# Machine-learning estimates for materials that may not exist (not first-principles results)

When a (1 0 0)-oriented ScRbP2S6 surface (Fdd2, orthorhombic) (from the bulk band edges) is calculated with ML-r2SCAN, the ionization energy is 6.28 eV.
We ran ML-r2SCAN on the (1 0 0) surface plane of mercury(II) tungstate (HgWO4) (P213, cubic) (from the bulk band edges) and found that its ionization energy is 8.06 eV.
When the (20-3) surface of ScMnTeO6 (C2/c) (from the bulk band edges) is calculated with ML-HSE06, the ionization energy is 7.66 eV.
We ran ML-HSE06 on a (1 0 0)-oriented TiHfLi4O6 surface (C2, monoclinic) (from the bulk band edges) and found that its ionization energy is 6.64 eV.
We ran ML-HSE06 on a (1 0 0)-oriented Nb2MnBa2O8 surface (C2/c, monoclinic) (from the bulk band edges) and found that its ionization energy is 4.38 eV.
We ran ML-HSE06 on a (1 0 0)-oriented PdMg2O4 surface (Cmmm, orthorhombic) (from the bulk band edges) and found that its ionization energy is 7.13 eV.
We ran ML-r2SCAN on a (10-10)-oriented MgRa2H6 surface (P-3m1, trigonal) (from the bulk band edges) and found that its ionization energy is 3.30 eV.
We ran ML-r2SCAN+U+rVV10 on the (1 0 -1) surface plane of silver titanate (Ag2TiO3) (C2/c, monoclinic) (from the bulk band edges) and found that its ionization energy is 5.78 eV.
We ran ML-HSE06 on a (1 0 -2)-oriented InCaF5 surface (C2/c, monoclinic) (from the bulk band edges) and found that its ionization energy is 10.20 eV.
We ran ML-r2SCAN on the (001) surface of ZnV2O6 (P-1) (from the bulk band edges) and found that its ionization energy is 7.61 eV.
We ran ML-HSE06 on a (0001)-oriented ilmenite-type ZnMnO3 surface (from the bulk band edges) and found that its ionization energy is 7.20 eV.
When a (3 1 1)-oriented ScFr3F6 surface (Fm-3m, cubic) (from the bulk band edges) is calculated with ML-HSE06, the ionization energy is 7.67 eV.
When the (010) surface of KNaPtO2 (Pmmn) (from the bulk band edges) is calculated with ML-r2SCAN, the ionization energy is 1.95 eV.
We ran ML-r2SCAN on the (1 1 1) surface plane of strontium sulphide (SrS) (Fm-3m, cubic) (from the bulk band edges) and found that its ionization energy is 3.94 eV.
We ran ML-r2SCAN+rVV10 on a (1 1 0)-oriented InBAs2 surface (I-42d, tetragonal) (from the bulk band edges) and found that its ionization energy is 4.87 eV.
We ran ML-HSE06 on a (3 1 1)-oriented NiScAs surface (F-43m, cubic) (from the bulk band edges) and found that its ionization energy is 3.71 eV.